Learned estimates of DFT results for real and hypothetical materials.

ML-r2SCAN+rVV10 with HSE06 band edges predicts that the single-layer BiOBr/Cu(110) interface (remark: this method failed a lab check) has an n-type Schottky barrier of -0.58 eV. ML-r2SCAN+rVV10 with HSE06 band edges predicts that the single-layer Bi₂Se₃/Os(0001) interface (remark: this method failed a lab check) has an n-type Schottky barrier of -0.65 eV. ML-r2SCAN+rVV10 with HSE06 band edges gives monolayer HfSe2 on Cu(111) (remark: this method failed a lab check) an n-type Schottky barrier of 0.17 eV. ML-r2SCAN+rVV10 with HSE06 band edges predicts that monolayer MoSSe (S side down) on HfSiS (remark: this method failed a lab check) has an n-type Schottky barrier of 0.48 eV. ML-r2SCAN+rVV10 with HSE06 band edges predicts that the single-layer TiS₃/Cu(111) interface (remark: this method failed a lab check) has an n-type Schottky barrier of 0.19 eV. ML-r2SCAN+rVV10 with HSE06 band edges gives the single-layer MoSe₂/W(100) interface (remark: this method failed a lab check) an n-type Schottky barrier of 0.77 eV. ML-r2SCAN+rVV10 with HSE06 band edges predicts that the single-layer HfSe₂/Ir(111) interface (remark: this method failed a lab check) has an n-type Schottky barrier of 0.43 eV. ML-r2SCAN+rVV10 with HSE06 band edges predicts that the single-layer WS₂/PdBi₂ interface (remark: this method failed a lab check) has an n-type Schottky barrier of 0.34 eV.